## CoSi(100) contact to cubic GeTe(100)
ML-r2SCAN+rVV10 with HSE06 band edges results
remark: this method failed a lab check
n-type Schottky barrier: 0.36 eV

## SrRuO3(010) contact to Ca3WO6(010)
ML-r2SCAN+rVV10 with HSE06 band edges results
remark: this method failed a lab check
n-type Schottky barrier: 1.53 eV

## Pm-3m ScPt(111) on Pm-3m BaSnO3(110)
ML-r2SCAN+rVV10 with HSE06 band edges results
remark: this method failed a lab check
n-type Schottky barrier: -0.60 eV

## rock-salt NbN(100) contact to NdPO4(001)
ML-r2SCAN+rVV10 with HSE06 band edges results
remark: this method failed a lab check; 4f levels left out
n-type Schottky barrier: 2.39 eV

## Ir3Si4(100) contact to Y2SiO5(20-1)
ML-r2SCAN+rVV10 with HSE06 band edges results
remark: this method failed a lab check
n-type Schottky barrier: 1.97 eV

## I4/mmm SrGa4(112) on P3121 GeO2(10-10), fit 2
ML-r2SCAN+rVV10 with HSE06 band edges results
remark: this method failed a lab check
n-type Schottky barrier: 1.23 eV

## Fm-3m Co(111) on Fm-3m TbN(100)
ML-r2SCAN+rVV10 with HSE06 band edges results
remark: this method failed a lab check; 4f levels left out
n-type Schottky barrier: -0.13 eV

## NdS(100) contact to HgCdTe2(001) [zincblende (100)]
ML-r2SCAN+rVV10 with HSE06 band edges results
remark: this method failed a lab check; 4f levels left out
n-type Schottky barrier: -0.45 eV